Crystal  Symmetry  Method  Intraband plasma frequency [eV]
monoclinic Sr4IrZn  C2/c  ML-r2SCAN meta-GGA  2.3
tetragonal Rh3CdAl2  P4/mmm  ML-r2SCAN meta-GGA  5.0
monoclinic Ti3Mn6InGa2C3  Cm  ML-r2SCAN meta-GGA  1.7
tetragonal Sc4AgZn3  P4/mmm  ML-r2SCAN meta-GGA  4.1
orthorhombic Ba2GaN  Pnma  ML-r2SCAN meta-GGA  1.6
orthorhombic Ag3NbZn2  Ibam  ML-r2SCAN meta-GGA  4.4
hexagonal Nb3V9Ge20  P-6  ML-r2SCAN meta-GGA  1.4
monoclinic Ag2TiV2Se6  C2/m  ML-r2SCAN meta-GGA  0.3
hexagonal Zr5SnMoAu  P-6m2  ML-r2SCAN meta-GGA  2.8
tetragonal V3CoNi4  I4/mmm  ML-r2SCAN meta-GGA  3.2
rhombohedral Sr2Pt6BBi  R-3m  ML-r2SCAN meta-GGA  3.1
Sr5Ga25PdPt12  P-4m2  ML-r2SCAN meta-GGA  4.4
hexagonal HfNbInC  P63mc  ML-r2SCAN meta-GGA  3.5
orthorhombic ordered Hf12.5Zr1.5NbB15  Cmme  ML-r2SCAN meta-GGA  3.1
orthorhombic ZnSn2GeAs3N  C222  ML-r2SCAN+rVV10  1.4
BiV2S4  C2/m  ML-r2SCAN meta-GGA  1.8